Within ML-r2SCAN meta-GGA, Sr3La3Y2Ga6Si2 [P6/mmm] is found to have a bulk modulus under hydrostatic loading of 52 GPa.
Within ML-r2SCAN meta-GGA, Ca3Mg10Zn2Sn5Ge10 [I-4m2] is found to have a Re εr at 633 nm wavelength of 10.9.
Within ML-r2SCAN meta-GGA, Ho3SrAl [C2/m] (remark: 4f moments left out) is found to have a magnetic moment per atom of 0.002 μB per atom.
C4H6AgN3O3S [P-1] was studied in ML-r2SCAN+rVV10, where its mean sound velocity vm equals 2.12 km s⁻¹.
a film of AuIn2 on Si(100) was studied in ML-r2SCAN with HSE06 band edges (remark: this method failed a lab check), where its p-type SBH equals 0.49 eV.
Ba2Au4In3Si [P-4m2] was studied in ML-r2SCAN meta-GGA, where its Re εr at 633 nm wavelength equals -10.9.
Na2OsN4 [I4/mmm] was studied in ML-r2SCAN meta-GGA, where its magnitude of the spin polarization at the Fermi level equals 1.6 %.
NaSr3IrO6 [R-3c] was studied in ML-r2SCAN meta-GGA, where its largest site-resolved magnetic moment equals 0.82 μB.
Within ML-r2SCAN meta-GGA, La6Mg5NbPd12 [Immm] is found to have an electronic DOS at the Fermi energy of 0.513 per eV per atom.
Within ML-r2SCAN+rVV10, ZrAs2 [R-3m] is found to have an unscreened Drude plasma energy of 3.69 eV.
Within ML-r2SCAN meta-GGA, Zr3Zn2Ni [P4/mmm] is found to have a max. plasma freq. of 2.94 eV.
Al9Ge9Pd2Ru12 [Fmmm] was studied in ML-r2SCAN meta-GGA, where its max. plasma freq. equals 4.07 eV.
Within ML-r2SCAN+rVV10, CoInS2 [P-4m2] is found to have a volume dependence of the magnetic moment, ∂ln m/∂ln V of 0.28.
CaAgSb2 [P4/nmm] was studied in ML-r2SCAN meta-GGA, where its Re εr at 633 nm wavelength equals -6.3.
SrAlTaO5 [C2/c] was studied in ML-r2SCAN meta-GGA, where its Debye temperature TD equals 447 K.
Within ML-r2SCAN with spin–orbit coupling, C13H20N2O [P-1] is found to have a valence-band spin-splitting coefficient α of 0.0000 eV Å.